Estimated by a model fitted to DFT

## baddeleyite-type hafnia, tellurium-vacancy pair (Te(O)–V(Hf))
ML-estimated HSE06 results
pairing energy for Te(O)²⁺ + V(Hf)⁰ → (Te(O)-V(Hf))²⁺ (isolated defects minus complex): 7.66 eV